Estimated by a model fitted to DFT

- tetragonal Ta2B(001)/tetragonal V3B2(100): ML-predicted r2SCAN+rVV10 ideal work of separation (W_sep) 5.9 J/m2
- orthorhombic Ni2Si(001)/hexagonal Mn5Ge3(10-10): ML-predicted r2SCAN+rVV10 ideal work of separation (W_sep) 3.17 J/m2
- monoclinic CoGe(100)/orthorhombic ScAlO3(100): ML-predicted r2SCAN+rVV10 (remark: this method failed a lab check: work of separation) ideal work of separation (W_sep) 1.44 J/m2
- tetragonal Cu2CdSnS4(001)/cubic GaP(100): ML-predicted r2SCAN+rVV10 ideal work of separation (W_sep) 1.17 J/m2
- Cmcm NiB(110) on P6/mmm NbB2(0001): ML-predicted r2SCAN+rVV10 ideal work of separation (W_sep) 5.01 J/m2
- Pnma PtSi(100) on Pmc21 InGaN2(100) [wurtzite (11-20)]: ML-predicted r2SCAN+rVV10 (remark: this method failed a lab check: work of separation) ideal work of separation (W_sep) 2.56 J/m2
- hexagonal Ni3N(0001)/rhombohedral TlBiTe2(01-12): ML-predicted r2SCAN+rVV10 (remark: this method failed a lab check: work of separation) ideal work of separation (W_sep) 2.01 J/m2
- hexagonal Ti(10-11)/rhombohedral LiCoO2(10-14): ML-predicted r2SCAN+rVV10 (remark: this method failed a lab check: work of separation) ideal work of separation (W_sep) 4.42 J/m2
- tetragonal Sn(100)/hexagonal InN(11-20): ML-predicted r2SCAN+rVV10 (remark: this method failed a lab check: work of separation) ideal work of separation (W_sep) 1.58 J/m2
- cubic CoSi(100)/hexagonal AlB2(10-11): ML-predicted r2SCAN+rVV10 ideal work of separation (W_sep) 2.63 J/m2
- Pd(111) on TiSi(110) (FeB structure): ML-predicted r2SCAN+rVV10 (remark: this method has passed no lab check, and failed one on pairs that react) separation work 3.94 J/m2
- hexagonal NbB2(0001)/hexagonal Ti3AlC2(0001): ML-predicted r2SCAN+rVV10 ideal work of separation (W_sep) 7.42 J/m2